Crystal	Space group	Theory	Remark	Result
amorphous Hf36Si32Zr26Ta6 oxide	-	ML-r2SCAN+rVV10	a learned potential made the glass	energy of formation ΔEf -3.4 eV per atom
monoclinic Ca3As2Mg2	C2/m	ML-DFT-r2SCAN	-	free-carrier plasma frequency 2.2 eV